Surrogate-model predictions

[ML-predicted HSE06] wurtzite AlN (space group P63mc), nearest-neighbour configuration of Zr at a site normally held by Al and one P atom in place of a host N atom (remark: shallow levels aren't counted): +3/+2 level relative to the VBM = 0.23 eV
[surrogate HSE06] baddeleyite-type HfO2, P_O-Ti_Hf pair (remark: shallow levels aren't counted): +7/+5 level relative to the VBM = 1.13 eV